Estimates, from a fitted model

For each compound: ML-estimated atomic volume [Å^3]; ML-estimated Young's modulus [GPa]; ML-estimated Debye temperature Θ_D [K]; ML-estimated polycrystalline bulk modulus [GPa]
RbEr₂Ag₃S₅: 22.9 66 231 57
Sm₃AsS₆: 22.6 80 282 66
Zr₂AgSb₃: 23.4 110 259 87
Sr2NbRhO6: 12.50 190 449 170
P₁.₅V₄.₅O₁₃: 11.84 120 499 80
Ta6Zn3H12N16: 10.57 110 358 73
Ag₂Te₆H₄C₇S: 19.53 19 161 15.1
Mg4As6SN12: 13.89 150 533 116
SeSm₂Te₂: 30.7 65 204 49.9
orthorhombic Na₂MoH₂O₆ (C222₁): 12.78 40 319 27.6
ErTe₅O₈: 16.43 76 264 47.5
DyH2BrO2: 12.93 73 310 58
cubic Mn₀.₅Co₀.₅Rh₂S₄ (Fd3̄m): 17.04 110 336 105
RbPrTe₂: 39.1 41 170 27.2
MnP₂TiO₇: 11.93 120 488 79
CoPH6Si2NS5: 15.77 34 301 23.0
Ni₃Sn₂O₂: 13.61 110 290 105
EuRh5In (I4/mmm): 16.91 170 262 156
cobalt(II) telluride: 17.90 110 266 81
ZrAl3Si3: 17.78 150 500 101
GaAgHg₂S₄: 23.2 50 192 57
Sb₄H₁₀: 17.39 13 164 7.7
CrH9Cl3N3 (P-1): 11.38 28 329 19.5
DyZnAg: 21.0 70 217 74
Li2AlNi (F-43m): 13.04 80 436 68
Sn₇IrO₁₆: 11.71 250 512 215
Ga₅K₈PbTe: 34.5 25 183 19.2
Cs₂CeBr₆: 37.6 17 125 13.6
HfCu₂GeBi₂Se₅: 24.3 55 195 42.8
V₄CoH₄C₂.₄Te₁.₆N₂O₁₀: 12.76 58 335 47.5
NdGdO₃: 14.96 170 393 141
Rb6Sr3Ga2Sb6: 38.1 27 159 20.8